| formula | theory | remark | W_sep [J/m²] |
|---|---|---|---|
| CuInSe₂(101) covered by hexagonal BN(0001) | ML-r2SCAN+rVV10 | this method failed a lab check | 0.2 |